Task: estimate the ML-r2SCAN+rVV10 result for Ca$_{2}$GeSe$_{2}$S$_{2}$ (Ama2, orthorhombic).
Answer: F$_{vib}$(600 K) -154 meV/atom

Q: What does ML-r²SCAN give for MgZn2As (Pnma)?
A: The mean imaginary dielectric constant ε₂ due to interband transitions at wavelengths of 800 to 2500 nm is 14.

Task: estimate the ML-r2SCAN + SOC result for C$_{4}$H$_{7}$GaO$_{8}$ (Ibam, orthorhombic).
Answer: hole-band spin splitting 0.0 meV

Q: What does ML-r²SCAN give for HfTi$_{3}$SbPt (Cmce, orthorhombic)?
A: The F$_{vib}$(1000 K) is -400 meV/atom.

Q: What does ML-r²SCAN give for YTa$_{3}$ (Immm, orthorhombic)?
A: The mass per unit volume is 13 g/cm³.

Q: What does ML-r2SCAN+rVV10 give for RbTl2BrCl2 (P21212)?
A: The VB1–VB2 splitting is 0.07 eV.

Task: estimate the ML-r²SCAN result for Li$_{4}$Ca$_{3}$Ge$_{4}$ (P$\bar{4}$m2, tetragonal).
Answer: modulus of hydrostatic compression 42 GPa

Q: What does ML-HSE give for a (001)-oriented titanium(IV) nitride surface (Pnma, orthorhombic) (from the bulk band edges)?
A: The electron affinity χ is 4.5 eV.

Q: What does ML-r2SCAN+rVV10 give for CuAsS$_{2}$ (R$\bar{3}$, rhombohedral)?
A: The Debye temperature is 278 K.

Q: What does ML-r²SCAN give for Pd2PtGa (P4/mmm)?
A: The imaginary part of the interband dielectric function at 1.5 eV is 31.

Task: estimate the ML-r²SCAN result for Ti$_{4}$Pt$_{2}$Nb$_{3}$ (P$\bar{3}$m1, trigonal).
Answer: volume 16 Å^3/atom

Task: estimate the ML-r2SCAN+rVV10 result for Cs2NbSeS2 (C2/m).
Answer: electron density-of-states effective mass 2.3 mₑ

Task: estimate the ML-r2SCAN+rVV10 with HSE06 band edges result for Te-site F in Mn$_{2}$SiTe$_{3}$AsS$_{2}$ (P$\bar{1}$, triclinic) (in the growth that favours it most) (remark: further charges may be stable).
Answer: ΔE$_{f}$(q = -1) with the Fermi energy at the VBM 2.1 eV

Q: What does ML-r2SCAN+rVV10 give for a TeO$_{2}$(100)/Ge$_{2}$As$_{2}$Te$_{5}$(0001) stack?
A: The minimum distance across the interface d$_{min}$ is 3.3 Å.

Task: estimate the ML-r2SCAN shifted to the HSE06 gap result for Si(TeO$_{3}$)$_{2}$ (P2$_{1}$/c, monoclinic).
Answer: Abbe value 35

Q: What does ML-r2SCAN+rVV10 give for a Tl(0001) coating on AlF$_{3}$(01$\bar{1}$2)?
A: The metal–substrate distance is 2.4 Å.